tetragonal MgNiO2 (space group I-42d, tetragonal), (110)-oriented surface, from the bulk band edges / ML-r²SCAN / ionization energy 5.1 eV
MgZr4(VO4)6 (space group Pc) / ML-r²SCAN / E_f -3.0 eV/atom
monoclinic LaC2IO6 (space group P21/c, monoclinic), O self-interstitial / ML-DD-RSH-CAM (remark: further charges may be stable) / transition level ε(0/-) measured from the VBM 2.8 eV
triclinic C16H10BrFO (space group P-1, triclinic), (111)-oriented surface / ML-r²SCAN+rVV10 / surface energy 0.1 J m-2
amorphous Fe54Ni20Y17Zr9 / ML-r²SCAN (remark: a learned potential made the glass; the modulus is about 15% above a fully relaxed glass's) / modulus of elasticity 88 GPa
3C-SiC (110) contacted by Zr / ML-r²SCAN / specific interface energy γ_i 0.5 J m-2
amorphous 71.8SiO2–15.4Al2O3–8.3P2O5–4.5Y2O3 (mol%) / ML-r²SCAN with HSE06's shift (remark: a learned potential made the glass; this method failed a lab check) / predicted Tauc gap 6.9 eV
amorphous 80.2WO3–19.8La2O3 (mol%) / ML-r²SCAN+rVV10 (remark: a learned potential made the glass) / density (d) 6.1 g/cc
monoclinic BaMnGe2S6 (space group C2/c, monoclinic), (100)-oriented surface / an ML model of the study of adsorption in HSE06 (starting from r²SCAN's structures) / S adsorption energy (HSE06) 0.7 eV
β-Al0.75In0.25GaO3/β-Al0.75Ga1.25O3 on β-Al0.25Ga1.75O3(−201) / an ML model of a dielectric-dependent hybrid + spin-orbit coupling (remark: this method failed a lab check) / VBO (β-Al0.75In0.25GaO3 − β-Al0.75Ga1.25O3) 0.2 eV
largely disordered SrTa on amorphous ZrO2 / ML-r²SCAN (remark: a learned potential made the glass) / unrelaxed work of separation 3.7 J m-2
hexagonal Er3Rh2In3 (space group P-62m, hexagonal), (11-21)-oriented surface / ML-r²SCAN / surface energy 1.2 J m-2
monoclinic Pt3Te26 (space group C2/m, monoclinic) / ML-r²SCAN+rVV10 / B_0 31 GPa
trigonal BaAs2O6 (space group P-31m, trigonal), at 300 K / ML-r²SCAN / lattice thermal conductivity κ_pure of isotopically pure material 11 W m⁻¹ K⁻¹
monoclinic YAgTe2 (space group Cm, monoclinic), (001)-oriented surface, from the bulk band edges / ML-r²SCAN+rVV10 / ionization energy 5.0 eV
SrTiO3/AgNb0.5Ta0.5O3 interface, coherently strained to (001)-oriented La0.5Y0.5Al0.5Sc0.5O3 / an ML model of a dielectric-dependent hybrid + spin-orbit coupling (remark: this method failed a lab check) / VBO (SrTiO3 − AgTa0.5Nb0.5O3) -0.5 eV